Estimates, from a fitted model

Columns: ML-estimated linear thermal expansion coefficient [10⁻⁶/K]; ML-estimated melting temperature T_m [kelvin]; ML-estimated thermal conductivity [W/(m K)]
Cu2Si3O8: 6.9, 1430, 6.2
CdCl (cadmium monochloride): 40, 684, 1.27
niobium bismuth selenide NbBiSe5 (P2_1/m): 15, 1073, 0.95
Mg(PO3)2: 10, 1266, 5.5
intermetallic Ce2Sn3: 15, 1480, 2.47
molybdenum chromium sulfide Mo0.16Cr0.84S2: 10, 1394, 10.8
cerium platinum oxide Ce2Pt2O7: 7.1, 1992, 5.5
Cs3Rb6AlCd3Sb6: 28, 879, 0.433
Ti6AuSiSn4: 12, 1650, 3.58
Pt2N2O: 5.6, 1250, 25.8
Sr5Si2As6: 14, 1593, 1.52
intermetallic TiNb2: 9, 1958, 15.9
intermetallic CoGa2: 14, 1082, 34.8
Lu3Bi3W2O13: 8, 1679, 1.37
AlS: 12, 1374, 11.6
vanadium zirconium carbide V0.3Zr0.7C0.88: 7.5, 3035, 17.3
intermetallic Fe0.3Ru1.7: 7.9, 2178, 55
Sr3Fe2Si3O12: 7.2, 1758, 5.3
K6VO8: 33, 933, 1.17
intermetallic CaMnAl: 18, 1198, 4.03
chromium gallium oxide CrGaO3 (R-3c): 7.7, 2164, 7.1
Sc2Se3 (Fddd): 12, 1813, 2.74
thulium indium oxide TmInO3: 8, 2344, 9.9
Ba3Sr4B3O9Pt5: 11, 1735, 3.66
SrTe0.9Os0.1O3: 13, 1305, 1.46
LuBr3 (lutetium bromide): 22, 1227, 1.48
intermetallic Ga0.98Bi0.02: 19, 393, 33.6
nickel palladium tin boride Ni19.3Pd0.7Sn3B6: 13, 1422, 21.9
Yb0.16Ho1.84O3: 7.9, 2653, 5.9
Sr2PdS3: 13, 1614, 1.90
sodium rhodium fluoride NaRh2F7: 17, 960, 2.53
GaH3NCl3: 27, 440, 1.45